Within ML-r2SCAN with HSE06's shift, a-Ta-Ba-Bi-O (cation ratio Ta:Ba:Bi = 61:26:13) (remark: a learned potential made the glass; this method failed a lab check) is found to have a predicted Tauc bandgap Eg of 4.57 eV.
Within ML-r2SCAN with HSE06's shift, amorphous arsenic-selenium-sulfur (11 at.% As, 36 at.% Se and 53 at.% S) (remark: a learned potential made the glass; this method failed a lab check) is found to have a predicted Tauc bandgap Eg of 1.86 eV.
a-Zr-Al-Te-O (cation ratio Zr:Al:Te = 51:37:12) was studied in ML-r2SCAN with HSE06's shift (remark: a learned potential made the glass; this method failed a lab check), where its predicted Tauc bandgap Eg equals 4.61 eV.
Within ML-r2SCAN with HSE06's shift, a-W-Si-Zn-Ga-O (cation ratio W:Si:Zn:Ga = 29:24:25:22) (remark: a learned potential made the glass; this method failed a lab check) is found to have a predicted Tauc bandgap Eg of 4.40 eV.